Estimates, from a fitted model

Each compound, then its ML-estimated energy gap [electronvolts]
Cs0.94MnCu0.06I3: 3.35
NaCoS2: 1.03
LiScSiS4: 2.92
SrSnAs2: 0.72
CsNaGe2O5: 4.85
P2Bi4O11: 3.33
Na2Cd2S3: 2.68
Ba2As1.84Sb0.16Se5: 1.44